Surrogate-model predictions for possibly hypothetical materials

Within ML-r2SCAN, KYP4O12 (C2/c) is found to have an estimated minimum direct band gap of 6.5 eV.
Within ML-r2SCAN, Au2PdPt3S8 (P2/m) is found to have an estimated minimum direct band gap of 0.6 eV.
Sr4TaNb7O24 (Fm-3) was studied in ML-HSE06, where its estimated minimum direct band gap equals 3.4 eV.
Within ML-HSE06, protactinium tetrabromide (C2/m) is found to have an estimated minimum direct band gap of 2.9 eV.
Within ML-HSE06, CuThNS (R-3m) is found to have an estimated minimum direct band gap of 2.5 eV.
Within ML-HSE06, Cs2AgCrBr6 (Fm-3m) is found to have an estimated minimum direct band gap of 2.2 eV.
BiMnPa2O8 (I-4) was studied in ML-r2SCAN, where its estimated minimum direct band gap equals 0.7 eV.
TmTa3MoS8 (Cmcm) was studied in ML-r2SCAN (remark: 4f levels left out), where its estimated minimum direct band gap equals 0.7 eV.